* NaPbBiBr6 (P-31c): ML-r2SCAN+rVV10 bulk modulus 17.6 GPa
* Cu2BeSnS4 (I-42m), Sm on Cu's site, in the growth that favours it most: ML-r2SCAN with HSE06 band edges (remark: further charges may be stable) formation energy with the Fermi level at midgap 2.96 eV
* Mo3Si on BeTe(110): ML-r²SCAN interface energy per unit area 1.80 J m⁻²
* hafnium(10-10) on top of titanium dioxide (112) [I4_1/amd]: ML-r2SCAN+rVV10 with HSE06 band edges (remark: this method failed a lab check) φBn 0.11 eV